# Properties predicted by machine learning for possibly hypothetical materials (not simulated directly)

| crystal | space group | case | functional | remark | result |
|---|---|---|---|---|---|
| HgAgNaGe2O6 | P-1 | at 300 K | ML-DFT (r2SCAN) | - | isotopically pure lattice thermal conductivity 1.17 W/(m·K) |
| P42/mnm MgF2(100) on P63mc PbI2(0001) [4H polytype] | - | - | ML-r2SCAN+rVV10 | this method failed a lab check | work of separation (WoS) 0.16 J/m^2 |